ML-r²SCAN+rVV10 with HSE06 band edges predicts that P6/mmm ZrB2(0001) on Pnma BaCu2S2(001), fit 2 (remark: this method failed a lab check) has a barrier height ΦBn of 1.20 eV. ML-r²SCAN+rVV10 with HSE06 band edges predicts that Nb6C5(021) (C2/m) on top of SiO2(01-11) (P3221) (remark: this method failed a lab check) has a barrier height ΦBn of 3.07 eV.